- Li7Mn9Rh7O32 (Cm, no. 8): ML-r2SCAN+U and HSE06 electronic permittivity 6.00
- Zr3Mo–amorphous HfO2 interface, with 4.5 interfacial O atoms per nm²: ML-r²SCAN (remark: a learned potential made the glass) unrelaxed work of separation 3.51 J/m²